Machine-learning estimates for known or invented materials (not calculations).

1. Ba6Si2H3N2O10 (space group Cmc21): ML-DFT-HSE06 optical index n 1.80
2. AgMnAs2O7 (space group C2): ML-r²SCAN+U and HSE06 optical index n 2.00
3. AlHC8N12 (space group P21/c): ML-DFT-r2SCAN optical index n 1.649
4. Sr2LaTaO6 (space group P21/c): ML-DFT-HSE06 optical index n 1.97
5. Sm2FeTiO6 (space group P21/c): ML-DFT-HSE06 optical index n 2.20
6. Ta3Sb(PO4)6 (space group R3): ML-DFT-r2SCAN optical index n 1.79
7. In2Mo4Se7S4 (space group R3m): ML-r²SCAN, of the electrons alone, at long wavelengths optical index n 3.37
8. Ni3Fe3SbSi2O14 (space group P321): ML-HSE06, on the structure from r²SCAN+U, of the electrons alone, at long wavelengths optical index n 1.97
9. Na3BS3 (space group Pnma): ML-DFT-HSE06 optical index n 1.81
10. Rb2Sr(SeO4)2 (space group R-3m): ML-DFT-HSE06 optical index n 1.607
11. MnBCrO4 (space group Imma): ML-DFT-HSE06 optical index n 1.98
12. Ba3CaMn2O8 (space group Pnna): ML-r²SCAN+U and PBEsol+U optical index n 2.31
13. SrSi2O5 (space group Pnma): ML-r²SCAN, of the electrons alone, at long wavelengths optical index n 1.597
14. Na9Be3B10N21(BN3) (space group R3): ML-r²SCAN, of the electrons alone, at long wavelengths optical index n 1.75
15. C16H14N8S2 (space group P21/c): ML-DFT-HSE06 optical index n 1.76
16. ordered ZnSn0.5Si0.5As2 (space group R-3): ML-DFT-HSE06 optical index n 3.32
17. Mg4Ge3TiO12 (space group P-4b2): ML-DFT-HSE06 optical index n 1.87
18. PdGeO4 (space group P2/m): ML-DFT-HSE06 optical index n 2.57
19. Nd2BeO4 (space group P21/c): ML-DFT-r2SCAN optical index n 2.04
20. Mn13Al4Sb2Si2O28 (space group C2/m): ML-DFT-HSE06 optical index n 1.87
21. MgAl2Se4 (space group P-4m2): ML-r²SCAN, of the electrons alone, at long wavelengths optical index n 2.28
22. CsHoCdTe3 (space group Cmcm): ML-r²SCAN and r²SCAN+rVV10 optical index n 2.47
23. Sr2CaSe3 (space group P-3m1): ML-r²SCAN and r²SCAN+rVV10 optical index n 2.20
24. AuKSe2 (space group P42/m): ML-DFT-HSE06 optical index n 2.63